# Surrogate-model predictions for possibly hypothetical materials

We ran ML-r2SCAN+rVV10 on CsSbBr6 [C2/c] and found that its predicted Eg is 1.28 eV.
When SrCaH₄ [P2₁/m] is calculated with ML-HSE06, the predicted Eg is 3.56 eV.